These calculated values have been blurred a little, so none is exact.

The value we adopt for the approximate HSE06 segregation energy relative to bulk silicon of nitrogen substituted for germanium or silicon at the interface of Si0.5Ge0.5 grown on Si(110) (at a coverage of 1.19 × 10¹⁴ atoms cm⁻²) (remark: another sort of site lies lower; the alloy is an ordered stand-in) is -0.09 eV.
Method: approximate r²SCAN+rVV10 with HSE06 band edges; property: hole Schottky barrier; structure: a Pm-3m NiAl (110)/I-42d ZnSnSb2 (110) stack (remark: this method failed a lab check: a barrier's change between two metals on one substrate); value: 0.09 eV.
For a Ga–S defect pair (Ga_Ge–S_Ge) in Ge-I, the pair binding energy (neutral pair from neutral constituents, > 0 is attractive) at the approximate HSE06 level of theory is about 1.10 eV.
We consider a F–Ti defect pair (F_O–Ti_Hf) in polar orthorhombic HfO2 (Pca21, No. 29), for which the approximate r2SCAN pair binding energy ((F_O–Ti_Hf) (q = +2) from F_O (q = +1) + Ti_Hf (q = +1), > 0 is attractive) is about 0.5 eV.
